Estimated by a model fitted to DFT

* hexagonal La2O3, Cd–vacancy complex (Cd_La–V_La): surrogate HSE06 hybrid DFT binding energy (> 0 is attractive) for Cd_La^{-} + V_La^{0} → (Cd_La-V_La)^{-} 0.57 eV
* monoclinic ZrO2 in No. 14, Cu–Fe complex (Cu_i–Fe_i): ML-estimated HSE06 hybrid DFT binding energy (> 0 is attractive) for neutral pair from neutral constituents 0.48 eV
* tungstenite (WS2) in No. 194, B–vacancy complex (B_W–V_S): estimated HSE06 hybrid DFT (remark: shallow levels aren't counted) (2-/0) level's depth below the conduction band minimum 0.84 eV
* bixbyite In2O3, interstitial K complexed with interstitial vanadium: ML-HSE06 hybrid DFT binding energy (> 0 is attractive) for neutral pair from neutral constituents -0.18 eV
* α-quartz GeO2 in No. 152, Be–P complex (Be_Ge–P_O): ML-predicted HSE06 hybrid DFT (remark: shallow levels aren't counted) (2-/-) level relative to the valence band maximum 4.72 eV
* 2H-MoS2, Al–I complex (Al_Mo–I_S): ML-predicted HSE06 hybrid DFT binding energy (> 0 is attractive) for Al_Mo^{3-} + I_S^{+} → (Al_Mo-I_S)^{2-} 1.58 eV
* zinc blende Si0.5Ge0.5, B–Sc complex (B_Si–Sc_Ge), modeled as an ordered alloy: ML-HSE06 hybrid DFT (remark: shallow levels aren't counted) (-/0) level relative to the valence band maximum 0.11 eV
* ZnSe, In–W complex (In_Zn–W_Zn): ML-estimated HSE06 hybrid DFT (remark: shallow levels aren't counted) (0/+) level relative to the valence band maximum 2.02 eV
* HfO2 in No. 29, Mo–O complex (Mo_Hf–O_Hf): surrogate HSE06 hybrid DFT (remark: shallow levels aren't counted) (0/+) level relative to the valence band maximum 2.95 eV
* corundum Al2O3, vacancy-assisted diffusion of substitutional As on O sites, charge state +1: ML-predicted HSE06 hybrid DFT migration barrier 2.78 eV
* monoclinic Ga2O3, In–Zn complex (In_Ga–Zn_Ga): surrogate HSE06 hybrid DFT binding energy (> 0 is attractive) for In_Ga^{0} + Zn_Ga^{0} → (In_Ga-Zn_Ga)^{0} 0.03 eV
* GaAs, C–Cl complex (C_Ga–Cl_As): ML-estimated HSE06 hybrid DFT binding energy (> 0 is attractive) for C_Ga^{0} + Cl_As^{0} → (C_Ga-Cl_As)^{0} 1.57 eV